Machine-learning estimates, not calculations

{"formula": "corundum (Al2O3)", "case": "nearest-neighbor pair of an extra, interstitial O atom and a Cl atom at an interstitial site", "xc": "estimated HSE06", "binding energy for all-neutral constituents [eV]": 0.83}
{"formula": "β-Ga2O3", "sg": "C2/m", "case": "Li on Ga's site next to interstitial Cr", "xc": "ML-estimated HSE06", "defect-pair binding energy for Li_Ga(-1) + Cr_i(+2) → Li_Ga–Cr_i(+1) [eV]": 3.3}